Estimated by a model fitted to DFT

Formula; Functional; Remark; Result
Ta2GaC(0001)/molybdenum phosphide (0001) junction; surrogate r2SCAN+rVV10; -; work of separation per unit area 6.35 J/m2
P63/mmc Zr(0001) on Pn-3m SiC2N4(111); surrogate r2SCAN+rVV10; this method failed a lab check: work of separation; work of separation per unit area 2.5 J/m2
calcium chloride (100)/sodium bromide (100) junction; surrogate r2SCAN+rVV10; -; work of separation per unit area 0.32 J/m2
Fm-3m PrH2(111) on Fm-3m KBr(100); surrogate r2SCAN+rVV10; this method failed a lab check: work of separation; work of separation per unit area 0.25 J/m2
niobium(100)/palladium silicide (0001) junction; surrogate r2SCAN+rVV10; -; work of separation per unit area 4.24 J/m2
hexagonal cobalt(0001)/dimolybdenum nitride (101) junction; surrogate r2SCAN+rVV10; -; work of separation per unit area 4.48 J/m2
Co2FeAl(111)/RbSmO2(0001) junction; surrogate r2SCAN+rVV10; this method failed a lab check: work of separation; work of separation per unit area 0.47 J/m2
ruthenium(0001) on ditantalum silicide (101) (CuAl2 structure); surrogate r2SCAN+rVV10; this method has passed no lab check, and failed one on pairs that react; interface separation energy 5.14 J/m2
cubic tantalum nitride (100)/LaMg(100) junction; surrogate r2SCAN+rVV10; -; work of separation per unit area 1.9 J/m2
tungsten disilicide (110)/hafnium silicate (100) junction; surrogate r2SCAN+rVV10; this method failed a lab check: work of separation; work of separation per unit area 0.93 J/m2
ruthenium(10-10)/lithium iodide (100) junction; surrogate r2SCAN+rVV10; this method failed a lab check: work of separation; work of separation per unit area 1.26 J/m2
molybdenum phosphide (0001)/CuPN2(110) junction; surrogate r2SCAN+rVV10; this method failed a lab check: work of separation; work of separation per unit area 3.42 J/m2
Pt3Si(11-1)/Mg2PN3(100) junction; surrogate r2SCAN+rVV10; this method failed a lab check: work of separation; work of separation per unit area 1.63 J/m2
Pd20Te7(11-20)/titanium aluminide (001) junction; surrogate r2SCAN+rVV10; -; work of separation per unit area 4.26 J/m2
Ni3Sn4(001)/potassium hexachloropalladate(IV) (111) junction; surrogate r2SCAN+rVV10; this method failed a lab check: work of separation; work of separation per unit area 0.92 J/m2
arsenic(0001)/praseodymium hexaboride (111) junction; surrogate r2SCAN+rVV10; -; work of separation per unit area 0.55 J/m2
fcc cobalt(111)/Ba3As2O8(0001) junction; surrogate r2SCAN+rVV10; this method failed a lab check: work of separation; work of separation per unit area 0.41 J/m2
P63/mmc Zr(0001) on F-43m CdSe(111)A; surrogate r2SCAN+rVV10; this method failed a lab check: work of separation; work of separation per unit area 2.57 J/m2
Fe3Al2Si4(010)/Hf2Te(100) junction; surrogate r2SCAN+rVV10; -; work of separation per unit area 2.48 J/m2
cubic zirconia(111)/MgB9N(0001) junction; surrogate r2SCAN+rVV10; -; work of separation per unit area 1.34 J/m2
Fm-3m TiN(100) on Fm-3m LaN(100); surrogate r2SCAN+rVV10; this method failed a lab check: work of separation; work of separation per unit area 1.18 J/m2
aluminum niobate (110)/lithium selenide (111) junction; surrogate r2SCAN+rVV10; -; work of separation per unit area 0.81 J/m2
indium(110)/copper dialuminide (101) junction; surrogate r2SCAN+rVV10; -; work of separation per unit area 1.54 J/m2
P6/mmm MgB2(10-11) on P213 FeSi(110); surrogate r2SCAN+rVV10; this method failed a lab check: work of separation; work of separation per unit area 2.63 J/m2
CoGa3(001)/lithium orthoniobate (100) junction; surrogate r2SCAN+rVV10; this method failed a lab check: work of separation; work of separation per unit area 0.68 J/m2
Ta4AlC3(0001)/cubic cesium lead bromide (100) junction; surrogate r2SCAN+rVV10; this method failed a lab check: work of separation; work of separation per unit area 1.51 J/m2
lead selenide (111)/silver gallium telluride (101) junction; surrogate r2SCAN+rVV10; -; work of separation per unit area 0.32 J/m2
chromium(100)/YPd3(111) junction; surrogate r2SCAN+rVV10; -; work of separation per unit area 2.68 J/m2
lanthanum oxytelluride (103)/cuprous oxide (110) junction; surrogate r2SCAN+rVV10; -; work of separation per unit area 1.6 J/m2
F-43m ZnS(110) on R-3 TiNb3O6(10-11); surrogate r2SCAN+rVV10; -; work of separation per unit area 0.87 J/m2
ytterbium disilicide (10-11)/Mn2Au(001) junction; surrogate r2SCAN+rVV10; -; work of separation per unit area 2.5 J/m2
Zr2N2S(0001)/6H silicon carbide (0001)B junction; surrogate r2SCAN+rVV10; -; work of separation per unit area 1.73 J/m2